Surrogate-model predictions

{"compound": "TaN(10-10) (P-6m2) deposited on NdOCl(001)", "method": "estimated r2SCAN+rVV10", "remark": "this method failed a lab check: work of separation", "work of separation [J/m²]": 0.44}
{"compound": "Pm-3m Mg3NF3(100) on P63/mmc WSe2(0001)", "method": "estimated r2SCAN+rVV10", "work of separation [J/m²]": 0.45}